Within ML-HSE06, tetragonal Sr8Eu2Sn3Te4S (I4/mmm, tetragonal) is found to have an estimated VBM–CBM gap of 0.18 eV. orthorhombic Nb4Fe3Pb2S12 (101) (Cmcm, orthorhombic) was studied in ML-r2SCAN+rVV10, where its work function φ equals 4.83 eV. trigonal ZnRh2Au6 (P-31m, trigonal) was studied in ML-r²SCAN, where its modulus of rigidity (G) equals 35.0 GPa. amorphous Sm0.6Ta0.4O1.9 on SiGe was studied in ML-r2SCAN with hybrid band edges (remark: a learned potential made the glass; this method failed a lab check; 4f levels left out), where its ΔE_c (barrier for electrons) equals 1.83 eV. Within ML-r2SCAN+rVV10, the interface between RuAl (110) and BeO (11−20) (remark: this method failed a lab check) is found to have a work of separation (WoS) of 0.89 J/m2. Within ML-r2SCAN+U, cubic NaDyNi6O8 (Pm-3, cubic) is found to have a ΔE_f of -1.61 eV/atom. Within ML-r2SCAN+rVV10, Sr8SiTe5Br2 (I4/mmm) is found to have an effective mass of holes of 0.57 m_0. tetragonal ScTi2Fe3 (P4/mmm, tetragonal) was studied in ML-r2SCAN, quasi-harmonic to first order, where its r2SCAN-calculated average linear thermal expansivity at T = 300 K equals 10.1 10⁻⁶/K. Within ML-PBEsol, tetragonal NiIrCu (P4/nmm, tetragonal) is found to have a ΔE_f of 0.01 eV/atom. the ErAs/InGaAs2 (001) interface was studied in ML-r²SCAN, where its interfacial energy γ equals 0.77 J/m2. Within ML-r2SCAN+rVV10, the (10-2) surface of Sn2H7GdO8Ge (C2) (from the bulk band edges) is found to have an ionization potential of 5.68 eV. Within ML-RPBE, orthorhombic Y2Pd2Cd (001) (Immm, orthorhombic) is found to have a ΔE_ads(CO) at the RPBE level of -1.19 eV. Within ML-r2SCAN+rVV10, Fm-3m LaN (100) on R-3 MgTiO3 (0001) (remark: this method failed a lab check) is found to have a work of interfacial separation of 1.32 J/m2. orthorhombic MnBPS (Pmc2_1, orthorhombic) was studied in ML-HSE06, where its electronic dielectric constant equals 8.7. Within an ML model of a dielectric-dependent hybrid + spin-orbit coupling, β-AlIn0.25Ga0.75O3/β-Ga2O3, (010) orientation, at the in-plane lattice constant of β-AlIn0.5Ga0.5O3 (remark: this method failed a lab check) is found to have a conduction band offset (β-Ga2O3 relative to β-AlIn0.25Ga0.75O3) of -0.61 eV. orthorhombic Rb3NaS2 (Ibam, orthorhombic) was studied in ML-r2SCAN+rVV10, where its isotopically pure average lattice thermal conductivity at 300 K (r2SCAN, BTE) equals 1.14 W m⁻¹ K⁻¹.